Rough figures, taken from calculations and perturbed at random

alpha-quartz SiO2 in P3221, vacancy left by a missing O atom next to As on the Si sublattice; approximate HSE06; binding energy (positive if they attract) (As_Si(0) + v_O(0) → As_Si–v_O(0)): 2.34 eV
monoclinic HfO2 in P21/c, nearest-neighbour pair of Al on the Hf sublattice and S at a site normally held by O; approximate HSE06 (remark: a level of Al_Hf–S_O may be missing); pair binding energy (Al_Hf(-1) + S_O(0) → Al_Hf–S_O(-1)): 1.31 eV
4H-silicon carbide in P6_3mc, defect pair of a F-on-C substitution and a vanadium-on-Si substitution; approximate HSE06 (remark: F_C–vanadium_Si(+4) may not be converged); complex binding energy for F_C³⁺ + vanadium_Si⁺ ⇌ (F_C–vanadium_Si)⁴⁺ (energy cost of separating the pair): -0.47 eV